Properties predicted by machine learning for known or invented materials.

| Formula | Symmetry | Theory | Elastic stiffness constant C13 [GPa] |
|---|---|---|---|
| Bi2 Cl4 K1 O6 Rb1 Zn4 | R32 | ML-DFT-r2SCAN | 24 |
| Ca1 Nd2 S5 Zn1 | I4/mcm | ML-DFT-r2SCAN | 45 |
| Dy2 Li3 O6 Sc1 | P-1 | ML-DFT-r2SCAN | 57 |
| B2 Co3 Ir1 | C2/m | ML-DFT-r2SCAN | 183 |
| Mg2Sc2Sn3Pt2 | P4mm | ML-DFT-r2SCAN | 66 |
| Cr6 Ga6 Sr1 | Amm2 | ML-DFT-r2SCAN | 34 |
| Ga1 Rh4 Sr2 Zn3 | P-4m2 | ML-DFT-r2SCAN | 89 |
| Sr2Cr6Sn4O15 | Ima2 | ML-r2SCAN+U and HSE06 | 55 |